# Approximate values from a learned model for real and hypothetical materials

| Crystal | Symmetry | Functional | Reflectance (dip in reflectance) [%] |
|---|---|---|---|
| Nb6 Ta5 Y1 | #71 | ML-r²SCAN | 44.3 |
| Ru1 Sc1 Zn4 | #216 | ML-r²SCAN | 48.7 |
| Mn1 N4 Sr2 Y1 | #10 | ML-r²SCAN | 22.6 |
| N1 O1 Y2 | #15 | ML-r²SCAN | 3.7 |
| SrAu11Sn | C2/m | ML-r²SCAN | 49.1 |
| Al1 Ce1 Co4 | #65 | ML-r²SCAN | 53.1 |
| As2 Pd4 Sn1 Sr1 | #123 | ML-r²SCAN | 36.0 |
| VNiZn | P4/nmm | ML-r²SCAN | 54.5 |
| AuAsSb2 | I-42d | ML-r²SCAN+rVV10 | 49.2 |
| Ag1 Ru2 Sr2 | #71 | ML-r²SCAN | 47.5 |
| Hf2NiAg3 | P4mm | ML-r²SCAN | 45.8 |
| Al1 Bi8 Ga3 In1 Sc3 | #2 | ML-r²SCAN+rVV10 | 59.3 |